Machine-learning estimates, not calculations

ZnO (P63mc), diffusing Fe interstitials with charge 0, wurtzite by ML-r2SCAN => migration barrier 0.71 eV
c-Si, Si vacancy and interstitial C on neighbouring sites by ML-predicted HSE06 => energy gain upon v_Si(0) + C_i(+1) → v_Si–C_i(+1) 3.17 eV
monoclinic HfO2, Cr_i defect as a nearest neighbour of Ba substituting for Hf by ML-estimated HSE06 => stabilization energy of the pair in Ba_Hf(-2) + Cr_i(+1) → Ba_Hf–Cr_i(-1) 0.93 eV
cuprite Cu2O, interstitial Sn atoms in the 0 charge state by ML-predicted r2SCAN => energy barrier for diffusion (excluding formation) 0.53 eV
tungstenite (WS2) (P63/mmc), interstitial Ni directly beside one N atom in place of a host S atom by surrogate HSE06 (remark: shallow levels aren't counted) => energy of the +1/0 transition above the valence band top 0.06 eV
3C-SiC, complex of an Au_Si substitution and a bismuth atom occupying a silicon site by ML-HSE06 => stabilization energy of the pair in Au_Si(0) + Bi_Si(+1) → Au_Si–Bi_Si(+1) 0.05 eV
SnO (P4/nmm), Be migration by the interstitial mechanism, tetragonal, charge +2 by estimated HSE06 => diffusion barrier 0.81 eV
MgO (Fm-3m), nearest-neighbor pair of a Zr atom occupying a Mg site and C on the O site by ML-estimated HSE06 => binding energy evaluated at mid-gap 1.89 eV
hexagonal La2O3 (P-3m1), nearest-neighbor pair of an extra, interstitial potassium atom and a carbon atom occupying a lanthanum site by ML-estimated HSE06 => binding energy (positive if they attract) (C_La(+2) + K_i(+1) → C_La–K_i(+3)) 0.55 eV
orthorhombic Si2N2O, Ni at a Si site beside I at a N site by ML-HSE06 => pair binding energy at total charge -3 1.49 eV
fluorite CeO2, interstitial C atom paired with Ga substituting for O at nearest-neighbour distance by surrogate HSE06 => reaction energy gain for Ga_O(+1) + C_i(+2) → Ga_O–C_i(+3) 1.82 eV
wurtzite AlN, As on N's site next to a vacancy of N by ML-predicted HSE06 => pair binding energy at total charge 0 0.94 eV
bulk 2H-MoS2, Mn on Mo's site next to a vacancy of Mo by ML-HSE06 (remark: shallow levels aren't counted) => 0/-1 level relative to the VBM 0.27 eV
fluorite CaF2, substitutional Zr on the Ca sublattice next to interstitial F by ML-estimated HSE06 => binding energy of the complex formed via Zr_Ca(+2) + F_i(-1) → Zr_Ca–F_i(+1) 1.25 eV
zinc-blende SiGe, complex of an interstitial Be atom and a single O atom replacing Ge at nearest-neighbour separation, an ordered alloy by ML-predicted HSE06 => binding energy of the pair in charge state -1 1.78 eV
Al2O3 (C2/m), Co migration by the interstitial mechanism, θ-phase, charge +2 by estimated r2SCAN => migration barrier 0.47 eV
rutile SnO2 (P42/mnm), Cl_O-Si_Sn complex by surrogate HSE06 (remark: shallow levels aren't counted) => position of the +3/+2 level above the VBM 0.14 eV
hafnon, HfSiO4, Sn at a site normally held by Si immediately neighbouring a vacant Si site by estimated HSE06 => binding energy, neutral complex from neutral partners 0.54 eV
wurtzite GaN (P63mc), In occupying one Ga site and a vacant N site on neighbouring sites by ML-estimated HSE06 => binding energy of the pair in charge state +3 0.08 eV
zinc-blende ZnSe (F-43m), complex of one H atom in an interstitial position and the Hf_Zn substitutional defect at nearest-neighbour separation by surrogate HSE06 => reaction energy gain for Hf_Zn(+2) + H_i(-1) → Hf_Zn–H_i(+1) 1.46 eV
bixbyite In2O3, W_In–V_In complex, q = -3 by surrogate r2SCAN => hopping barrier for long-range diffusion 2.89 eV
α-quartz SiO2, interstitial N atom adjacent to C substituting for O by surrogate HSE06 => E_B (neutral) 3.53 eV
BeO (P63mc), interstitial Zr carrying total charge +4, wurtzite by ML-estimated r2SCAN => migration energy 2.67 eV
monoclinic Ga2O3, first-neighbour pair formed by W on the Ga sublattice and substitutional Ti on the Ga site by ML-HSE06 (remark: shallow levels aren't counted) => E(+3/+2) − E_VBM 2.06 eV
monoclinic ZrO2 (P21/c), Zn_Zr-O_i complex by ML-estimated HSE06 => reaction energy gain for Zn_Zr(-2) + O_i(0) → Zn_Zr–O_i(-2) 0.47 eV
cubic yttrium(III) oxide, W substituting for Y paired with interstitial vanadium by ML-HSE => binding energy (positive if they attract) (W_Y(+3) + vanadium_i(+2) → W_Y–vanadium_i(+5)) -1.08 eV
β-Si3N4, Zn replacing a Si atom beside a C atom occupying a Si site by surrogate HSE06 => binding energy (positive if they attract) (Fermi level at the valence band's top) 1.11 eV
zinc-blende InP, nearest-neighbor pair of a N interstitial and Mg on the In site by surrogate HSE06 (remark: shallow levels aren't counted) => transition level above valence band (0/-1) 1.01 eV
alpha-quartz GeO2 (P3121), P on Ge's site next to Ti on Ge's site by surrogate HSE06 => binding energy (positive if they attract) (between neutral defects) 0.27 eV
crystalline InGaZnO4, with Ga and Zn ordered in rows, Y on Zn's site next to interstitial O by surrogate HSE06 (remark: shallow levels aren't counted) => position of the +1/-1 level above the VBM 2.08 eV
Hf0.5Zr0.5O2 in hafnia's polar orthorhombic form, with Hf and Zr in alternate (001) planes, complex of Si on the O sublattice and the Mg_Zr substitutional defect at nearest-neighbour separation by estimated HSE06 (remark: shallow levels aren't counted) => (+4/+2) level measured from the valence band maximum 2.66 eV
rutile TiO<sub>2</sub>, In substitutional on Ti complexed with vanadium in an interstitial position by ML-predicted HSE06 => binding energy (positive if they attract) (In_Ti(-1) + vanadium_i(0) → In_Ti–vanadium_i(-1)) 0.21 eV